AcAgAs2Se6 (2L)
functional: ML-r2SCAN+rVV10
remark: this method failed a lab check
interlayer separation energy: 0.296 J m-2

MnTe2S (2L)
functional: ML-r2SCAN+rVV10
remark: this method failed a lab check
interlayer separation energy: 0.408 J m-2

TaSe2I2 (2L)
functional: ML-r2SCAN+rVV10
remark: this method failed a lab check
interlayer separation energy: 0.233 J m-2

As2SO6 (2L)
functional: ML-r2SCAN+rVV10
remark: this method failed a lab check
interlayer separation energy: 0.315 J m-2

bilayer NbSe2I2 (group 12)
functional: ML-r2SCAN+rVV10
remark: this method failed a lab check
interlayer separation energy: 0.232 J m-2

FeGa2Se4 (2L)
functional: ML-r2SCAN+rVV10
remark: this method failed a lab check
interlayer separation energy: 0.261 J m-2

AuI (2L)
functional: ML-r2SCAN+rVV10
remark: this method failed a lab check
interlayer separation energy: 0.262 J m-2

Zn3Al2S6 (2L)
functional: ML-r2SCAN+rVV10
remark: this method failed a lab check
interlayer separation energy: 0.392 J m-2

BaSb2F12 (2L)
functional: ML-r2SCAN+rVV10
remark: this method failed a lab check
interlayer separation energy: 0.284 J m-2

AgBiP2Se6 homobilayer (parent space group 148)
functional: ML-r2SCAN+rVV10
remark: this method failed a lab check
interlayer separation energy: 0.262 J m-2

bilayer NbFeS3
functional: ML-r2SCAN+rVV10
remark: this method failed a lab check
interlayer separation energy: 0.331 J m-2

LaI2 (2L)
functional: ML-r2SCAN+rVV10
remark: this method failed a lab check
interlayer separation energy: 0.211 J m-2

bilayer KC3H3O3
functional: ML-r2SCAN+rVV10
remark: this method failed a lab check
interlayer separation energy: 0.223 J m-2

ThCl2 (2L)
functional: ML-r2SCAN+rVV10
remark: this method failed a lab check
interlayer separation energy: 0.230 J m-2

GeAs2S6 (2L)
functional: ML-r2SCAN+rVV10
remark: this method failed a lab check
interlayer separation energy: 0.262 J m-2

ThTiTe4 (2L)
functional: ML-r2SCAN+rVV10
remark: this method failed a lab check
interlayer separation energy: 0.304 J m-2

O2Se3 (2L)
functional: ML-r2SCAN+rVV10
remark: this method failed a lab check
interlayer separation energy: 0.256 J m-2

Sn2S5 homobilayer (parent space group 15)
functional: ML-r2SCAN+rVV10
remark: this method failed a lab check
interlayer separation energy: 0.289 J m-2

bilayer Ag2IF(H2O)
functional: ML-r2SCAN+rVV10
remark: this method failed a lab check
interlayer separation energy: 0.568 J m-2

Bi3TeI7 (2L)
functional: ML-r2SCAN+rVV10
remark: this method failed a lab check
interlayer separation energy: 0.206 J m-2

Ni2SbSe2 (2L)
functional: ML-r2SCAN+rVV10
remark: this method failed a lab check
interlayer separation energy: 0.492 J m-2

YS3 (2L)
functional: ML-r2SCAN+rVV10
remark: this method failed a lab check
interlayer separation energy: 0.328 J m-2

CdHBr (2L)
functional: ML-r2SCAN+rVV10
remark: this method failed a lab check
interlayer separation energy: 0.220 J m-2